Compound & Symmetry & Theory & Estimated E$_{g}$ (with SOC) [eV] \\
\hline
hexagonal Zn$_{7}$Li$_{21}$O$_{8}$ & P$\bar{6}$2m & ML-r²SCAN & 0.03 \\
monoclinic NaGeSbO$_{5}$ & C2/c & ML-r²SCAN & 3.04 \\